None of the values below was calculated or measured; each is a machine-learned estimate of what the named method would yield. Some random noise has been added.

Within estimated HSE06, the trap binding energy (last interstitial only, all species neutral, positive if trapped) for germanium containing an extra B atom between lattice sites attached to a monovacancy with four Be substituted in its first shell comes to 2.2 eV.
The estimated r2SCAN segregation energy per dopant atom for the Nb interstitial at the interface of Y2Au on Ge(001) (remark: an idealized interface) is -1.9 eV.
With the estimated r2SCAN functional, the best-site segregation energy for the BaSi6 (relaxed from COD 8103027)/Si(001) heterointerface hosting substitutional C on the Si site (remark: an idealized interface) works out to 0.23 eV.
For the Sn_Si substitutional defect in the first coordination shell of Sn at a site normally held by Si in silicon, the estimated HSE06 neutral-pair binding energy is 0.0 eV.
According to estimated HSE06, the binding energy (separated minus paired, all defects neutral) for La2O3 in which an empty O lattice site has captured an interstitial Ag atom equals 3.14 eV.
Next is Br on the Ge sublattice as a nearest neighbour of one Ca atom in place of a host Si atom in SiGe (F-43m), where estimated HSE06 puts the binding energy (cost of moving the two defects far apart, all species neutral) at 3.8 eV.
According to estimated r2SCAN, the segregation energy (dopant energy at the best interface site minus that inside the semiconductor) for C substituting for Ge at the interface of Ge(111) with an overlayer of PtGa2 (remark: an idealized interface) equals 0.71 eV.
Within the estimated r2SCAN approximation, the interface segregation energy for one Sn atom in place of a host Ge atom in the interfacial region of Hf3Si2/Ge(111) (remark: an idealized interface) takes the value about -0.66 eV.
Density functional theory with estimated HSE06 puts the trap binding energy (last interstitial only, all species neutral, positive if trapped) for the defect in germanium made by adding an extra B atom between lattice sites to a vacancy decorated with two P on adjacent substitutional sites at 4.47 eV.
For Ir(111) on Ta2O5(111) (B-type pentoxide structure) with 0.12 ML of Si trapped beneath the film (remark: this method failed a lab check: a work of adhesion's change between two substrates), estimated r2SCAN+rVV10 gives the relaxed work of separation (impurity left on the energetically preferred surface) as 1.5 J/m2.
The estimated HSE06 result for the pair binding energy (neutral charge states, negative if unbound) of Sc at a site normally held by Al and one Zn atom in place of a host Al atom on neighbouring sites in AlAs (F-43m) is 0.5 eV.
Using estimated r2SCAN, we find that the energy of segregation (dopant at the optimal interface site minus dopant in the semiconductor) for Mg substituting for Si at the plane of contact between NbPtSi and Si(001) (remark: an idealized interface) is -3.2 eV.
Estimated r2SCAN energy of segregation (dopant at the optimal interface site minus dopant in the semiconductor) for a single Mg atom replacing Si placed at the TiSb-on-Si(001) interface (remark: an idealized interface): -2.5 eV.
